Learned estimates of DFT results for materials that may not exist.

CuPt₂Te₄(010) surface (Cmmm) was studied in ML-r2SCAN+rVV10, where its E_surf equals 0.4 J m-2.

Within ML-r2SCAN+U, Mn₅O₆(TeO₃)₂(011) surface (P1̄) is found to have an E_surf of 0.5 J m-2.

Ga₂AlAsS₃(010) surface (P1) was studied in ML-r2SCAN, where its E_surf equals 0.6 J m-2.

Within ML-r2SCAN, Rb₃La₃Si₂C₄O₁₈(011) surface (P1̄) is found to have an E_surf of 0.5 J m-2.

Within ML-r2SCAN, the (11-20) surface of Ba2CaB2N4 (R-3m) is found to have an E_surf of 0.9 J m-2.

Within ML-r2SCAN, Sr₃Pd₂Sn₃(001) surface (Cmcm) is found to have an E_surf of 0.7 J m-2.

Within ML-r2SCAN, Sr₂ErO₃Br(001) surface (P4/nmm) is found to have an E_surf of 0.1 J m-2.

The (331) surface of NbTc2Sb (Fm-3m) was studied in ML-r2SCAN, where its E_surf equals 2.2 J m-2.

CaGa₃(0001) surface (R3̄m) was studied in ML-r2SCAN, where its E_surf equals 0.7 J m-2.

Within ML-PBEsol, the (21-31) surface of VO (P-6m2) is found to have an E_surf of 1.7 J m-2.

Within ML-r2SCAN+rVV10, Rb₂TcI₆(111) surface (Fm3̄m) is found to have an E_surf of 0.2 J m-2.

Within ML-r2SCAN+U, Mg₇Sc₁₄HgWO₃₂(311) surface (Fd3̄m) is found to have an E_surf of 1.5 J m-2.